Machine-learning estimates, not calculations

wurtzite BeO [P63mc], La on Be's site next to interstitial vanadium (V, which isn't a vacancy); ML-HSE06 (remark: shallow levels aren't counted); (1+/0) defect level below the bottom of the conduction band: 2.95 eV